However they are worded, all statements below give machine-learned estimates of the named method's results, not calculations or measurements. Some random noise has been added.

Our ML-estimated DFT (r2SCAN) estimate of the film-substrate work of separation (including relaxation, with the impurity remaining on the surface where it is more stable) for an overlayer of Sn(100) on LaOBr(001) with B at a coverage of 1.08 ML at the buried interface (remark: not checked against measurements) is 0.19 J m-2.
For the Rh(001)-on-La₂O₃(0001) interface carrying Cl at 0.93 monolayer coverage (remark: not checked against measurements), the relaxed interfacial work of separation expected from ML-estimated DFT (r2SCAN) is 1.1 J m-2.
For a film of Cd(0001) on V-terminated SrVO₃(001) with a sheet density of 1.3e15 C atoms per cm² at the interface (remark: this method has passed no lab check, and failed one on pairs that react), the impurity-modified work of separation at the ML-estimated r²SCAN+rVV10 level of theory is 0.64 J m-2.
For a system consisting of In(101) in contact with C-terminated W₂C(110) across an interface containing Cl at an areal density of 6.3 nm^-2 (remark: this method has passed no lab check, and failed one on pairs that react), the ML-estimated r²SCAN+rVV10 relaxed separation work (lower of the values for leaving the impurity on the film or on the substrate) is 0.96 J m-2.
The ML-estimated DFT (r2SCAN) prediction for the relaxed separation energy per unit area of the Sn(100)/C49-type TiSi₂(001) stack with an amount of F equivalent to 0.20 ML between the layers (remark: not checked against measurements) is 0.98 J m-2.
System: the W(110)/Ni₂Si(210) junction incorporating N at 12.1 atoms per nm² (remark: this method has passed no lab check, and failed one on pairs that react); functional: ML-estimated r²SCAN+rVV10; relaxed work of separation (impurity left on the energetically preferred surface): 2.5 J m-2.
Our ML-estimated DFT (r2SCAN) estimate of the relaxed separation energy per unit area for a layer of Cd(0001) on a substrate of LiNbO₃(112̄0) with 4.9 atoms/nm² of B sandwiched between them (remark: not checked against measurements) is about 0.13 J m-2.
We consider a film of Rh(111) on WO₃(010) with 7.2 H atoms per square nanometre at the interface (remark: this method failed a lab check: a work of adhesion's change between two substrates), for which the ML-estimated r²SCAN+rVV10 relaxed separation work is 0.8 J m-2.
In ML-estimated DFT (r2SCAN), the work of adhesion (energy per area to part the interface into relaxed surfaces, leaving the impurity where the energy is lower) associated with Ag(001)/Si-terminated V₃Si(111) with an amount of B equivalent to 0.86 ML between film and substrate (remark: not checked against measurements) is 1.60 J m-2.
Density functional theory with ML-estimated DFT (r2SCAN) puts the relaxed film-substrate work of separation for the Ce(111)/C54-type TiSi₂(111) interface with S impurities at 8.2e14 cm⁻² (remark: not checked against measurements) at 1.72 J m-2.
